Output of a DFT surrogate for real and hypothetical materials:

[ML-r2SCAN meta-GGA] Au3Pt/amorphous Al2O3 stack (remark: a learned potential made the glass): unrelaxed work of separation = 0.63 J/m²
[ML-r2SCAN meta-GGA] Nb3Ru/amorphous ZrO2 stack (remark: a learned potential made the glass): unrelaxed work of separation = 3.29 J/m²
[ML-r2SCAN meta-GGA] SiBa/amorphous ZrO2 stack (remark: a learned potential made the glass): unrelaxed work of separation = 2.11 J/m²
[ML-r2SCAN meta-GGA] largely disordered Cr3Ca on amorphous ZrO2 (remark: a learned potential made the glass): unrelaxed work of separation = 4.19 J/m²
[ML-r2SCAN meta-GGA] largely disordered Zr3Os/amorphous HfO2 stack (remark: a learned potential made the glass): unrelaxed work of separation = 3.88 J/m²
[ML-r2SCAN meta-GGA] TlRu on amorphous HfO2 with 4.5 O/nm² between them (remark: a learned potential made the glass): unrelaxed work of separation = 1.82 J/m²
[ML-r2SCAN meta-GGA] largely disordered Hf3Pt on amorphous HfSiO4 (remark: a learned potential made the glass): unrelaxed work of separation = 3.31 J/m²
[ML-r2SCAN meta-GGA] W3Sb on amorphous HfSiO4 (remark: a learned potential made the glass): unrelaxed work of separation = 0.26 J/m²
[ML-r2SCAN meta-GGA] largely disordered Ni3Hf/amorphous ZrO2 stack, with 7 interfacial O atoms per nm² (remark: a learned potential made the glass): unrelaxed work of separation = 3.74 J/m²
[ML-r2SCAN meta-GGA] AlZn/amorphous HfO2 stack, with 7 interfacial O atoms per nm² (remark: a learned potential made the glass): unrelaxed work of separation = 3.91 J/m²
[ML-r2SCAN meta-GGA] Sb3Ru on amorphous Al2O3 (remark: a learned potential made the glass): unrelaxed work of separation = 0.16 J/m²
[ML-r2SCAN meta-GGA] crystalline Nb3YC4/amorphous Al2O3 stack (remark: a learned potential made the glass): unrelaxed work of separation = 1.94 J/m²
[ML-r2SCAN meta-GGA] Ti3Be on amorphous Al2O3 with 2 O/nm² between them (remark: a learned potential made the glass): unrelaxed work of separation = 3.45 J/m²
[ML-r2SCAN meta-GGA] crystalline Cu3W/amorphous Al2O3 stack (remark: a learned potential made the glass): unrelaxed work of separation = 1.70 J/m²
[ML-r2SCAN meta-GGA] Nb3Sr/amorphous HfO2 stack (remark: a learned potential made the glass): unrelaxed work of separation = 2.48 J/m²
[ML-r2SCAN meta-GGA] NbTi/amorphous SiO2 stack (remark: a learned potential made the glass): unrelaxed work of separation = 3.03 J/m²
[ML-r2SCAN meta-GGA] Lu/amorphous ZrO2 stack, with 7 interfacial O atoms per nm² (remark: a learned potential made the glass): unrelaxed work of separation = 4.88 J/m²
[ML-r2SCAN meta-GGA] Ru3Bi/amorphous HfO2 stack (remark: a learned potential made the glass): unrelaxed work of separation = 0.23 J/m²
[ML-r2SCAN meta-GGA] SbIn/amorphous Al2O3 stack (remark: a learned potential made the glass): unrelaxed work of separation = 0.70 J/m²
[ML-r2SCAN meta-GGA] crystalline PtC/amorphous HfO2 stack (remark: a learned potential made the glass): unrelaxed work of separation = 1.87 J/m²
[ML-r2SCAN meta-GGA] crystalline VAlC2/amorphous ZrO2 stack (remark: a learned potential made the glass): unrelaxed work of separation = 3.07 J/m²
[ML-r2SCAN meta-GGA] Ru3Ta/amorphous HfO2 stack, with 2 interfacial O atoms per nm² (remark: a learned potential made the glass): unrelaxed work of separation = 2.73 J/m²
[ML-r2SCAN meta-GGA] crystalline CuIr/amorphous HfO2 stack, with 4.5 interfacial O atoms per nm² (remark: a learned potential made the glass): unrelaxed work of separation = 1.99 J/m²
[ML-r2SCAN meta-GGA] Be3N on amorphous ZrO2 (remark: a learned potential made the glass): unrelaxed work of separation = 3.22 J/m²